Estimated by a model fitted to DFT

Fm-3m NbN(100) on P-6m2 MoP(10-10) by ML-predicted r²SCAN+rVV10 → ideal work of separation 3.17 J/m²
FePd (101)/NdCd (111) interface by ML-predicted r²SCAN+rVV10 → ideal work of separation 3 J/m²
bcc W (111)/hexagonal BN (0001) interface by ML-predicted r²SCAN+rVV10 (remark: this method failed a lab check: work of separation) → ideal work of separation 0.59 J/m²
Al (110)/LaNbO₄ (110) interface by ML-predicted r²SCAN+rVV10 (remark: this method failed a lab check: work of separation) → ideal work of separation 0.82 J/m²